Values estimated by a neural network for possibly hypothetical materials.

With ML-r²SCAN+rVV10, we obtain for Zr(0001) [P6<sub>3</sub>/mmc] with a NiTe<sub>2</sub>(0001) [P-3m1] overlayer (remark: this method failed a lab check) an ideal work of separation of 2.5 J/m².